{"compound": "Sc2Mn3Sr", "space_group": "P-3m1", "method": "ML-r²SCAN", "Debye temperature [K]": 303}
{"compound": "Ca2Bi8Pd3Rh3Pb3", "space_group": "P4/nmm", "method": "ML-r²SCAN", "density ρ [g cm⁻³]": 10.4}
{"compound": "CrNbMoO7", "space_group": "P-1", "system": "at a temperature of 300 K", "method": "ML-r2SCAN+U", "heat-capacity-weighted anharmonic phonon linewidth as a percentage of frequency": 2.98}
{"compound": "BaAu2Mn6", "space_group": "P4/mmm", "method": "ML-r²SCAN", "energy width ΔE of the hyperbolic window [eV]": 0.001}